## Mg4ZrTi3O12 [I4mm, no. 107], interchange of one Ti atom and one Zr atom, charge: 0
ML-DFT (r2SCAN) results
total energy change on exchanging the positions of two nearby atoms: -0.4 eV

## IrWS5 [P-3]
ML-r2SCAN+rVV10 results
formation energy from the elements: -0.5 eV atom⁻¹